Estimates, from a fitted model

# ML-estimated Debye θ [K]; ML-estimated melting temperature [K]; ML-estimated bulk modulus K [GPa]; ML-estimated Young modulus [gigapascals]
Tl(NiO)2 = 230 1297 70 72
Cs2GaP2 (P21/c, No. 14) = 160 1047 20 24.8
Nb2P4H10Cl8O3 = 210 404 11 18.5
Chevrel-type Mo6S8Na = 290 1558 72 77
Fe0.4Ni2.6P2O8 = 570 1472 120 155
MgSnS3 = 310 1244 59 76
YB2Rh3 (P6/mmm) = 530 2225 230 291
Ba2Ge9Pd3 = 260 1078 77 83
MgZn2Sb2 = 230 1052 48 51
Rb12NaC18Cl4 = 190 906 21 21.1
CdLa2MnO6 = 360 1849 150 136
Rb0.019K0.931Ni1.86Se2 = 210 1166 38 45.6
Ti5In2Ga = 350 1619 110 139
Sr0.95Mg0.05Cr2Ge2 = 310 1449 67 102
ZnCuAs = 250 1066 80 77
Al0.9Mg0.03Ga0.007Zn0.063 = 430 873 74 95
Pr3Sb4Pt3 = 220 1789 110 101
AlSn2Se5 = 190 973 28 38.0
Ti2Rh = 360 1756 170 127
Ce2Si2.58Al0.42O3.5N3.5 = 520 2077 140 186
LuCd = 210 1484 68 86
SnBaSb = 180 1258 36 51
In2Ir2S = 200 1342 120 117
ScZn3Sb3 = 250 1075 52 75
Mg0.2Ni0.198Mn0.002Co0.2Cu0.2Zn0.2O = 460 1566 140 157
Hf2Ir = 190 2241 150 123
Mg2P2Ga7 = 280 665 58 71
ZrNiGe = 440 1888 160 224
ErTlNi = 210 1355 90 93
SrCu2P2 (I4/mmm, No. 139) = 340 1388 80 117
DyPdSb = 270 1781 100 117
ScNbTa = 210 1942 120 90